Estimates, from a fitted model

Each compound, then its ML-estimated atomic volume [Å³]
RbTbO2 is 17.32
Cs4MnAs2Se8 is 35.4
K4CuSe3O is 28.3
Na2NiH6P4N4S3 is 14.88
SiH8C4Cl4O2 is 14.26
ZnGe2H8N4Cl2O2 is 12.21
SrH2C2O6 is 10.76
Ga2Mo2Ir is 14.93
PINF is 23.2
Cs2Pm2Al2Ge2O11 is 15.09
Sc5Re2Ge7 is 17.61
La10O4S15 is 22.2
TaI4F is 34.7
H9Sb5 is 18.03
Sr8V7Se22 is 23.8
CuH16C7I3BrO2 is 13.26
Sr12Zn17O29 is 13.51
K2NaAlAs2 is 27.2
Pnma Mg2SnTe3F2 is 24.6
P63/mmc RbNiH3 is 13.43
K3Yb3C34Os is 11.72
NaInCl4 is 27.5
In0.5Fe0.5OF is 11.99
Cr2Se2MoO9.7Cl0.3 is 13.76
Pb3Pr4O9 is 17.37
Mn3TeMo2N11 is 14.87
NaHI2F12 is 14.68
Al3H8ClBrO4 is 13.81
Sr2CoGe1.2Si0.8O7 is 14.23
P-3 BaCa5S6O24 is 13.41
Cs3NaNb2O8 is 19.85
P21/c Li3Pr1.9Sm0.1B3O9 is 10.42